The numbers that follow are not calculations or measurements: all are machine-learned estimates of what the specified method would give. Some random noise has been added.

The E_b (positive if bound) for neutral pair from neutral constituents obtained with ML-predicted DFT-HSE06 for Ru on Si's site next to interstitial Na in diamond cubic Si (Fd-3m) is 1.7 eV.
ML-predicted DFT-r2SCAN | one Ta atom in an interstitial position at the Si(110) face beneath a layer of Y (remark: an idealized interface) | best-site segregation energy | about -3.01 eV
For the Ag–Sc complex (AgSi–ScSi) in zinc blende Si0.5Ge0.5 (ordered alloy phase), the binding energy of the complex (isolated defects minus complex) for neutral pair from neutral constituents expected from ML-predicted DFT-HSE06 is 1.14 eV.
Note on Te on a host lattice site at the IrGa (relaxed from COD 1523837)/Si(111) interface (remark: an idealized interface): interfacial segregation energy (energy at the preferred interface site, taking the semiconductor interior as zero) with ML-predicted DFT-r2SCAN is -2.09 eV.
For the relaxed work of adhesion of NiAl(110) in contact with N-terminated Ta2N(-12-11) across an interface containing F at 3.9 atoms per nm² (remark: this method has passed no lab check, and failed one on pairs that react), ML-predicted r²SCAN+rVV10 yields about 1.8 J m⁻².
